Estimates for ideal, clean interfaces

ML-estimated r2SCAN+rVV10 gives HfN(100) (Fm3̄m) deposited on BaSnF₆(112̄0) (R3̄) (remark: this method failed a lab check: work of separation) a work of separation W_sep of 2.8 J m-2.
ML-estimated r2SCAN+rVV10 predicts that TaN(112̄0) (P6̄2m) deposited on YPd₃(100) (Pm3̄m) has a work of separation W_sep of 3 J m-2.